Neural-network predictions for real and hypothetical materials (not first-principles results).

iridium trifluoride (10-14) [R-3c]/CaGa2As2(10-14) [R-3m] junction by ML-r2SCAN+rVV10 (remark: this method failed a lab check) => work of separation (WoS) 2.60 J/m^2
hafnium triselenide (001) [P2_1/m]/barium stannate (100) [Pm-3m] junction by ML-r2SCAN+rVV10 (remark: this method failed a lab check) => work of separation (WoS) 0.47 J/m^2
copper aluminum ditelluride (110) [I-42d]/CoGa3(111) [P4_2/mnm] junction by ML-r2SCAN+rVV10 (remark: this method failed a lab check) => work of separation (WoS) 1.25 J/m^2
Fm-3m PbF2(111) on R3m InSe(0001) by ML-r2SCAN+rVV10 (remark: this method failed a lab check) => work of separation (WoS) 0.28 J/m^2
strontium indate (001) [Pnma]/barium zirconate (100) [Pm-3m] junction, lattice match 2 by ML-r2SCAN+rVV10 (remark: this method failed a lab check) => work of separation (WoS) 1.70 J/m^2
Fm-3m Rb2Se(111) on Pm-3m LaB6(111) by ML-r2SCAN+rVV10 (remark: this method failed a lab check) => work of separation (WoS) 0.36 J/m^2
zinc indium selenide (001) [I-4]/chromium(III) chloride (0001) [R-3] junction by ML-r2SCAN+rVV10 (remark: this method failed a lab check) => work of separation (WoS) 0.23 J/m^2
P6/mmm TaB2(0001) on Fm-3m Cu(100), fit 3 by ML-r2SCAN+rVV10 (remark: this method failed a lab check) => work of separation (WoS) 4.39 J/m^2
diplatinum silicide (101) [I4/mmm]/copper zinc germanium selenide (001) [I-42m] junction by ML-r2SCAN+rVV10 (remark: this method failed a lab check) => work of separation (WoS) 1.10 J/m^2
InGaO3(10-12) [P6_3/mmc]/indium phosphide (110) [F-43m] junction by ML-r2SCAN+rVV10 (remark: this method failed a lab check) => work of separation (WoS) 1.20 J/m^2
I4/mmm BaO2(001) on P42/mnm SnO2(100) by ML-r2SCAN+rVV10 (remark: this method failed a lab check) => work of separation (WoS) 0.43 J/m^2
Pm-3m BaSnO3(110) on R-3m Sb(0001) by ML-r2SCAN+rVV10 (remark: this method failed a lab check) => work of separation (WoS) 0.58 J/m^2